* PbPuO4 (Pbcm): ML-r2SCAN phonon free energy at 1000 K -313 meV/atom
* Ti6Te5Se5 (I4mm): ML-r²SCAN+U phonon free energy at 1000 K -421 meV/atom
* Li4Sn3Se8 (R-3m): ML-r2SCAN phonon free energy at 1000 K -418 meV/atom
* Ni2Al (Pnma): ML-r2SCAN phonon free energy at 1000 K -303 meV/atom
* BaGaSi2TeS3 (R32): ML-r²SCAN+rVV10 phonon free energy at 1000 K -379 meV/atom
* Ba3Al2HfO8 (P-3m1): ML-r2SCAN phonon free energy at 1000 K -265 meV/atom
* MgMo2O2(As2O7)2 (P-1): ML-r²SCAN+U phonon free energy at 1000 K -189 meV/atom
* La3CdInS7 (P63): ML-r2SCAN phonon free energy at 1000 K -402 meV/atom
* K4Cu2SbP (Amm2): ML-r²SCAN+rVV10 phonon free energy at 1000 K -480 meV/atom
* Y2Mn3Se2O9 (P2/m): ML-r2SCAN phonon free energy at 1000 K -249 meV/atom
* KRbAcF5 (P1): ML-r2SCAN phonon free energy at 1000 K -393 meV/atom
* Ta3Nb2Ge4RuO12 (P2/m): ML-r2SCAN phonon free energy at 1000 K -238 meV/atom